At the ML-r²SCAN+rVV10 level, MgO2 [P3121] shows a formation energy from the elements of -1.9 eV/atom.

According to ML-r²SCAN, AuCuIn [I4mm] has a formation energy from the elements of -0.1 eV/atom.